Machine-learning estimates for real and hypothetical materials (not simulated directly):

formula, functional, remark, ε_s
Zr₂₅.₄Ta₆.₈O₆₇.₈ glass, ML-r²SCAN, a learned potential made the glass, 23.3
amorphous (BaO)0.476(Al2O3)0.19(SiO2)0.333, ML-r²SCAN, a learned potential made the glass, 10.2
amorphous (ZrO2)0.65(SiO2)0.35, ML-r²SCAN, a learned potential made the glass, 14.5
amorphous (ZrO2)0.73(BaO)0.27, ML-r²SCAN, a learned potential made the glass, 19.7